Approximate values from a learned model for possibly hypothetical materials (not calculations)

| formula | symmetry | system | method | remark | result |
|---|---|---|---|---|---|
| orthorhombic Ba5Sb4(100)/anosovite-type Ta3N5(110) | - | - | ML-r²SCAN+rVV10 | this method failed a lab check | work of separation 1.08 J/m² |
| orthorhombic AsIn2PSr | Pnma, no. 62 | T = 300 K | ML-r²SCAN+rVV10 | - | isotopically pure lattice thermal conductivity 3.2 W/(m K) |
| rhombohedral Br6FeSi | R-3, no. 148 | (0001) surface, from the bulk band edges | ML-HSE06 | - | ionization potential 7.05 eV |
| Ba2Cu7O9 | P2/m | - | ML-HSE06 | - | estimated band gap 2.60 eV |
| orthorhombic Mg3NP | Pnma, no. 62 | - | ML-r²SCAN | - | hole mass 0.61 m_e |
| monoclinic F3O2Re | P21/c, no. 14 | - | ML-r²SCAN+rVV10 | - | shear modulus 13.6 GPa |
| orthorhombic AlSi3Y4 | Pmm2, no. 25 | (312) surface | ML-r²SCAN | - | adsorption energy of OH by r2SCAN -2.17 eV |
| monoclinic C5Ta5Zr | Cm, no. 8 | (10-1) surface | ML-r²SCAN | - | surface energy 2.00 J/m² |
| tetragonal AlGa9Mg3Sc2 | P4mm, no. 99 | - | ML-r²SCAN | - | estimated band gap 0.00 eV |
| tetragonal InPt2SbTa2 | I-42d, no. 122 | T = 300 K | ML-r²SCAN | - | isotopically pure lattice thermal conductivity 14.2 W/(m K) |
| rhombohedral SeY2Zn | R-3m, no. 166 | - | ML-r²SCAN | - | shear modulus 34.8 GPa |
| Ge0.54As0.08Sb0.07Se0.31 glass | - | - | ML-HSE06 | a learned potential made the glass | estimated gap without tail states 1.54 eV |